Properties predicted by machine learning for materials that may not exist (not simulated directly)

[ML-r²SCAN] silver orthoarsenate (Ag3AsO4) in C2/c: electronic contribution to the dielectric constant from r2SCAN = 4.98
[ML-r²SCAN] lanthanum orthoantimonate (LaSbO4) in P2_1: electronic contribution to the dielectric constant from r2SCAN = 4.12
[ML-HSE06] BaSiTeO6 in P-31c: high-frequency dielectric constant = 3.06
[ML-r²SCAN] Zn2Ge5O12 in P2_12_12_1: high-frequency dielectric constant = 3.51
[ML-r²SCAN] CdMg3S4 in P-43m: high-frequency dielectric constant = 4.14
[ML-r²SCAN] InMgCuTe3 in C222_1: high-frequency dielectric constant = 8.5
[ML-HSE06] ScCd2AgO4 in I-42m: high-frequency dielectric constant = 4.10
[ML-r²SCAN] RbPaO3 in Pm-3m: electronic contribution to the dielectric constant from r2SCAN = 4.19
[ML-HSE06] Li2B3Se2S2F3 in P2_12_12_1: high-frequency dielectric constant = 3.47
[ML-HSE06] NaSr2ReO6 in Fm-3m: high-frequency dielectric constant = 3.83
[ML-HSE06] Cr2V2YTeO11 in R-3: high-frequency dielectric constant = 4.55
[ML-r²SCAN] Y6Mg3S14 in P2/m: electronic contribution to the dielectric constant from r2SCAN = 6.50
[ML-HSE06] Sr2FeN3 in P-1: high-frequency dielectric constant = 7.15
[ML-HSE06] Mg4Ca2H3F9 in Amm2: high-frequency dielectric constant = 2.26
[ML-HSE06] Mg4TeSe3 in P-43m: high-frequency dielectric constant = 4.45
[ML-HSE06] AlMnLa3Te7 in P6_3: high-frequency dielectric constant = 8.6
[ML-r2SCAN+U and HSE06] barium cobalt niobate (Ba3CoNb2O9) in P-3m1: high-frequency dielectric constant = 4.60
[ML-r²SCAN] In7YN8 in Cm: high-frequency dielectric constant = 7.82
[ML-PBEsol+U] Nb6Fe2Sr4Rb3CsO24 in R3m: high-frequency dielectric constant = 6.03
[ML-r²SCAN] Tl2Zn3B2Se7 in P-4: electronic contribution to the dielectric constant from r2SCAN = 7.46
[ML-r²SCAN] Be2AsN3 in Cmc21: electronic contribution to the dielectric constant from r2SCAN = 4.84
[ML-r²SCAN] Sr3CdHgSe4S in Imm2: electronic contribution to the dielectric constant from r2SCAN = 6.12
[ML-HSE06, on the structure from r2SCAN] CrAg2CO2F6 in P222_1: optical dielectric constant ε∞ calculated with HSE06 = 2.57
[ML-r²SCAN] LiGaO2 in Fd-3m: electronic contribution to the dielectric constant from r2SCAN = 3.51
[ML-HSE06] Mg2SbO6As in Cmcm: high-frequency dielectric constant = 3.30
[ML-r²SCAN] RbPbSO4F in P-1: high-frequency dielectric constant = 2.82
[ML-r²SCAN] KLi3In12Sn4Sb8 in I-42m: electronic contribution to the dielectric constant from r2SCAN = 18.4
[ML-r²SCAN] Mg5Ca7Ge8O28 in P1: high-frequency dielectric constant = 3.09
[ML-r2SCAN and r2SCAN+rVV10] CrAlPH2O4F4 in P1: high-frequency dielectric constant = 2.55
[ML-r2SCAN+U and HSE06] Fe7O2F12 in P-43n: high-frequency dielectric constant = 2.90
[ML-HSE06] Bi2AcO4Br in P4/mmm: high-frequency dielectric constant = 5.03
[ML-r2SCAN+U and HSE06] CoZnTl2F6 in Fm-3m: high-frequency dielectric constant = 3.18